Q: What does ML-r2SCAN give for Be7Ge2 (#65)?
A: The unscreened plasma energy (minimum over polarisation directions) is 5.6 eV.

Task: estimate the ML-r2SCAN result for Hf4AlP5 (#149).
Answer: unscreened plasma energy (minimum over polarisation directions) 2.5 eV

Task: estimate the ML-r2SCAN result for Zn4FeZr5 (#123).
Answer: unscreened plasma energy (minimum over polarisation directions) 1.7 eV

Task: estimate the ML-r2SCAN result for Mg3La13 (#38).
Answer: unscreened plasma energy (minimum over polarisation directions) 1.8 eV

Q: What does ML-r2SCAN give for Ag5Ge2 (#88)?
A: The unscreened plasma energy (minimum over polarisation directions) is 5.2 eV.

Task: estimate the ML-r2SCAN result for Bi2Zr2Hf2BP (#5).
Answer: unscreened plasma energy (minimum over polarisation directions) 2.0 eV

Task: estimate the ML-r2SCAN result for AgPtMg (#12).
Answer: unscreened plasma energy (minimum over polarisation directions) 6.0 eV

Q: What does ML-r2SCAN give for Al3La3Si2 (#63)?
A: The unscreened plasma energy (minimum over polarisation directions) is 2.1 eV.

Q: What does ML-r2SCAN give for CuPd4Y5 (#123)?
A: The unscreened plasma energy (minimum over polarisation directions) is 5.1 eV.

Task: estimate the ML-r2SCAN result for Ni2CuLa2 (#65).
Answer: unscreened plasma energy (minimum over polarisation directions) 3.4 eV

Q: What does ML-r2SCAN give for Ga4Cr2Ba3 (#12)?
A: The unscreened plasma energy (minimum over polarisation directions) is 1.2 eV.

Q: What does ML-r2SCAN give for Al4Ga3PdSr2 (#115)?
A: The unscreened plasma energy (minimum over polarisation directions) is 2.8 eV.